# Learned estimates of DFT results for known or invented materials

Calculations on Ti4P12N21O3 in P3m1 (at 300 K) with ML-r²SCAN yield an isotope-pure lattice thermal conductivity (LTC) of 15 W/(m K).
With ML-r²SCAN, we obtain for a-Si<sub>0.44</sub>B<sub>0.32</sub>Y<sub>0.24</sub>O<sub>1.405</sub>N<sub>0.21</sub> (remark: a learned potential made the glass) an ε(0) of 8.
With ML-r²SCAN+rVV10, we obtain for P63/mmc AgAlO2(10-10) on P63/mcm Zr5Si3(10-10) (remark: this method failed a lab check) a separation work of 2.9 J/m².
Calculations on KLuS<sub>2</sub>(0001) on top of SrMg<sub>2</sub>Bi<sub>2</sub>(0001) with ML-r²SCAN+rVV10 with HSE06 band edges yield a hole barrier from KLuS<sub>2</sub> into SrMg<sub>2</sub>Bi<sub>2</sub> of 0.1 eV.